Approximate values from a learned model for possibly hypothetical materials (not calculations).

When amorphous Al51B40In9 oxide is calculated with ML-r2SCAN+rVV10 (remark: a learned potential made the glass), the density is 3.1 g/cm³.
We ran ML-HSE06 on the Rb2S4W(001) surface (space group Pnma) (from the bulk band edges) and found that its ionization energy is 5.5 eV.
When amorphous As55Se45 is calculated with an ML model of a learned potential, the density is 4.3 g/cm³.
When the O–Bi antisite pair in BiO5Sb (space group P212121) (charge: 0) is calculated with ML-r2SCAN, the energy to exchange two nearby atoms is 5.9 eV.
We ran ML-r2SCAN and r2SCAN+rVV10 on C8H16Cu2N8Zn (space group C2/m) and found that its static permittivity is 4.1.
We ran ML-r2SCAN with HSE06's shift on silicon lanthanum boron oxide glass (La/(Si+La+B) = 0.3, B/(Si+La+B) = 0.12) (remark: a learned potential made the glass; this method failed a lab check) and found that its predicted Tauc gap is 6.5 eV.
We ran an ML model of a dielectric-dependent hybrid+SOC on the Sr0.5Pb0.5Sn0.75Ti0.25O3–KTaO3 heterointerface grown on Ba0.5Ca0.5HfO3(001) (remark: this method failed a lab check) and found that its hole barrier from the first layer into the second is 0.5 eV.
We ran ML-r2SCAN on crystalline W3SiC4 on amorphous ZrO2 with 4.5 O/nm² between them (remark: a learned potential made the glass) and found that its unrelaxed work of separation is 3.5 J/m².
We ran ML-r2SCAN+rVV10 on O3SbSn (space group R3) and found that its shear modulus is 17 GPa.
When the KNbO3–KTa0.75Nb0.25O3 heterointerface grown on PbSn0.5Ti0.5O3(001) is calculated with an ML model of a dielectric-dependent hybrid+SOC (remark: this method failed a lab check), the electron barrier from the first layer into the second is 0.4 eV.
We ran ML-r2SCAN+rVV10 on zirconium titanium silicon tantalum oxide glass (Ti/(Zr+Ti+Si+Ta) = 0.13, Si/(Zr+Ti+Si+Ta) = 0.12, Ta/(Zr+Ti+Si+Ta) = 0.08) (remark: a learned potential made the glass) and found that its Young's modulus is 124 GPa.
When the GeO2 (110) [P42/mnm]/CsGeI3 (11-20) [R3m] interface is calculated with ML-r2SCAN+rVV10 with HSE06 band edges, the valence offset (film less substrate) is -3.6 eV.